Estimates, from a fitted model

Columns: ML-estimated fundamental gap [electron-volts]; ML-estimated volume per atom [Å³]; ML-estimated Young modulus [GPa]
SrCdSiO4 [Ama2, #40] = 4.55 13.75 110
Rb0.96Cs0.04Cl = 8.31 36.2 19.3
Ag2SrTiS4 = 1.56 22.0 43.5
BaNd4Ti4O15 = 3.70 12.58 212
Fe1.35Cr1.65S4 = 0.77 17.52 99
CaMgBi2SO8 = 3.55 13.89 87
InN0.89Sb0.11 = 0.55 16.88 121
Cr0.94In0.06Cl3 = 2.18 22.2 36.4
Sc0.96Al0.04F3 [Pm-3m, #221] = 9.20 15.88 117
AlSb0.6P0.4 = 1.72 25.2 92
Sr2GaScS5 [Cmc2_1, #36] = 2.87 23.0 74
LiTiAg3S4 = 2.07 21.7 35.4
Sr2MgSb2 = 1.20 33.3 53
CsRb(FSe4)2 = 2.05 29.1 19.2
KSc2F7 = 9.20 14.02 98
Ba4Sb2S = 0.96 38.2 45.6